Properties predicted by machine learning for materials that may not exist.

ZrH2O in R3m by ML-r2SCAN → effective mass of electrons 0.7 mₑ
SrMn2F6 in P-31m by ML-r2SCAN → effective mass of electrons 0.6 mₑ
Ca3CoRhS6 in C2/c by ML-r²SCAN+U → effective mass of electrons 2.5 mₑ
BiAsSe3 in P21/m by ML-r²SCAN+rVV10 → effective mass of electrons 0.24 mₑ
Sr11CaLu24O48 in Imm2 by ML-r2SCAN → effective mass of electrons 0.5 mₑ
Na12V2NiPbF21 in P2/c by ML-r²SCAN+U → effective mass of electrons 18 mₑ
Cs2CuHgBr6 in I4/mmm by ML-r²SCAN+rVV10 → effective mass of electrons 2.0 mₑ
LiAlSSe in I212121 by ML-r2SCAN → effective mass of electrons 0.4 mₑ
CaMg2(SO4)3 in P63/m by ML-r2SCAN → effective mass of electrons 0.6 mₑ
S6H9ClO2 in P-1 by ML-r²SCAN+rVV10 → effective mass of electrons 3 mₑ
C20H14Cl2N2 in P2 by ML-r²SCAN+rVV10 → effective mass of electrons 5 mₑ
Sr2SnIrO6 in P21/c by ML-r2SCAN → effective mass of electrons 7 mₑ
La2PbS4 in I-42d by ML-r2SCAN → effective mass of electrons 0.8 mₑ
Ga3AsS3 in Pmn21 by ML-r²SCAN+rVV10 → effective mass of electrons 0.22 mₑ
Pd3PuO8 in R-3m by ML-r2SCAN → effective mass of electrons 3 mₑ
Ga4PbSe2S6 in P2/m by ML-r²SCAN+rVV10 → effective mass of electrons 0.4 mₑ
Ca3Al2Sn3Se12 in P-6c2 by ML-r²SCAN, without spin-orbit coupling, over all directions → effective mass of electrons 0.3 mₑ
Hf2Mn2Cu3O10 in P1 by ML-r²SCAN+U → effective mass of electrons 3 mₑ
MgHgI4 in R-3m by ML-r²SCAN+U+rVV10 → effective mass of electrons 0.5 mₑ
V3TeCl7 in P3m1 by ML-r²SCAN+U+rVV10 → effective mass of electrons 8 mₑ
Y4Te5S in P-1 by ML-r²SCAN+rVV10 → effective mass of electrons 0.4 mₑ
Li3Be6As2PBr6 in P21/m by ML-r2SCAN → effective mass of electrons 0.6 mₑ
FrRb3Au4 in R-3m by ML-r2SCAN → effective mass of electrons 0.25 mₑ
AlCoO3 in Pnma by ML-r²SCAN+U → effective mass of electrons 1.6 mₑ